## rhombohedral Lu3AlO6 [R-3], (21-34) face
ML-r2SCAN meta-GGA results
surface energy: 1.51 J/m²